Surrogate-model predictions

crystal & space group & case & functional & remark & result \\
\hline
Cu2O & Pn-3m & Mo migration by the interstitial mechanism, cuprite, charge 0 & ML-predicted hybrid DFT (HSE06) & - & migration barrier 1.13 eV \\
HfZrO4 & Pc & Be on Hf's site next to a vacancy of Hf, an ordered alloy & ML-predicted hybrid DFT (HSE06) & shallow levels aren't counted & (3-/4-) transition level above the valence band 2.06 eV \\
β-Si3N4 & P63/m & Li–Y complex (Li_Si–Y_Si) & ML-predicted hybrid DFT (HSE06) & - & E_bind (EF at the CBM, isolated defects minus complex) -1.43 eV \\
romarchite (SnO) & - & C–Cl complex (C_Sn–Cl_O) & ML-estimated hybrid DFT (HSE06) & - & E_bind (neutral defects, isolated defects minus complex) 0.79 eV \\
beta-Ga2O3 & C2/m & Mn on Ga's site next to interstitial O & ML-hybrid DFT (HSE06) & shallow levels aren't counted & (2-/3-) triple acceptor level above the valence band 4.02 eV \\
corundum (Al2O3) & - & B–Be complex (B_Al–Be_Al) & ML-estimated hybrid DFT (HSE06) & shallow levels aren't counted & (-/3-) transition level above the valence band 7.69 eV \\
zircon-type HfSiO4 & - & Mg–vacancy complex (Mg_Si–V_Si) & estimated hybrid DFT (HSE06) & - & E_bind ((Mg_Si-V_Si)^{2-} from Mg_Si^{2-} + V_Si^{0}, isolated defects minus complex) 0.66 eV \\
zinc-blende Si0.5Ge0.5 & - & Ag–K complex (Ag_Ge–K_Si), chemically ordered alloy & ML-predicted hybrid DFT (HSE06) & - & E_bind (EF at midgap, isolated defects minus complex) 1.42 eV \\
2H-MoS2 & - & C–N complex (C_S–N_i) & surrogate hybrid DFT (HSE06) & - & E_bind (EF at midgap, isolated defects minus complex) 2.18 eV \\
rhombohedral LaAlO3 & - & interstitial Ga diffusion, triply positive & surrogate hybrid DFT (HSE06) & - & migration barrier 0.91 eV \\
monoclinic ZrO2 & P21/c & Sc–N complex (Sc_Zr–N_i) & surrogate hybrid DFT (HSE06) & - & E_bind (neutral defects, isolated defects minus complex) 2.48 eV \\
rutile (TiO2) & - & Hf–In complex (Hf_Ti–In_Ti) & surrogate hybrid DFT (HSE06) & - & E_bind ((Hf_Ti-In_Ti)^{0} from Hf_Ti^{0} + In_Ti^{0}, isolated defects minus complex) -0.03 eV \\
Si & - & Mn–O complex (Mn_i–O_i) & ML-predicted hybrid DFT (HSE06) & - & E_bind ((Mn_i-O_i)^{+} from Mn_i^{+} + O_i^{0}, isolated defects minus complex) 0.83 eV \\
alpha-quartz SiO2 & P3221 & Zn–Cr complex (Zn_Si–Cr_i) & ML-hybrid DFT (HSE06) & - & E_bind ((Zn_Si-Cr_i)^{+} from Zn_Si^{-} + Cr_i^{2+}, isolated defects minus complex) 4.03 eV \\
Si2N2O & Cmc21 & Li on Si's site next to interstitial Na & ML-estimated hybrid DFT (HSE06) & - & E_bind (EF at midgap, isolated defects minus complex) 3.22 eV \\
hexagonal La2O3 & P-3m1 & F on O's site next to Te on O's site & ML-hybrid DFT (HSE06) & - & E_bind ((F_O-Te_O)^{3-} from F_O^{-} + Te_O^{2-}, isolated defects minus complex) 0.86 eV \\